compound	functional	remark	barrier height Φ<sub>Bn</sub> [eV]
Y3Si5 on β-Ga2O3(001)	ML-r2SCAN with HSE06 band edges	this method failed a lab check	-0.10